Machine-learning estimates, not calculations

formula  symmetry  case  functional  remark  result
β-Ga2O3  C2/m  vacancy of Ga next to a vacancy of Ga  ML-DFT-HSE06  shallow levels aren't counted  charge-state transition level (2+/0) referenced to the VBM 1.26 eV
α-Al2O3  -  Ca–Br complex (Ca_Al–Br_O)  ML-DFT-HSE06  -  pairing energy (isolated defects minus complex) for Br_O¹⁺ + Ca_Al¹⁻ -> (Br_O–Ca_Al)⁰ 0.91 eV
wurtzite ZnO  P63mc  Be on Zn's site next to Ge on Zn's site  ML-predicted DFT-HSE06  shallow levels aren't counted  charge-state transition level (2+/1+) referenced to the VBM 2.3 eV
hexagonal BeO  P63mc  migration of the Sb interstitial, wurtzite, 1- charge state  surrogate DFT-r2SCAN  -  migration barrier 1.59 eV
anatase TiO2  -  Fe–Ca complex (Fe_i–Ca_Ti)  ML-DFT-HSE06  shallow levels aren't counted  charge-state transition level (3+/1+) referenced to the VBM 0.95 eV
2H-WS2  P63/mmc  Si on S's site next to a vacancy of W  ML-DFT-HSE06  -  pairing energy (isolated defects minus complex) for Fermi level at the conduction band minimum 0.74 eV
rutile GeO2  P42/mnm  In on Ge's site next to interstitial Cu  ML-estimated DFT-HSE06  -  pairing energy (isolated defects minus complex) for neutral pair from neutral constituents 4 eV
Si2N2O  Cmc21  Hf on Si's site next to S on O's site  ML-estimated DFT-HSE06  -  pairing energy (isolated defects minus complex) for neutral pair from neutral constituents 0.26 eV